Calculated results with some random noise added

crystal; system; method; remark; association energy for Sc(Si)⁻ + Va(Si)²⁻ → (Sc(Si)-Va(Si))³⁻ (isolated defects minus complex) [eV]
4H-carborundum; Sc(Si)-Va(Si) associate; approximate DFT-HSE06; "Sc_Si–v_Si(-3) can rearrange into a lower defect; Sc_Si–v_Si can rearrange into a lower defect; v_Si can rearrange into a lower defect"; -0.67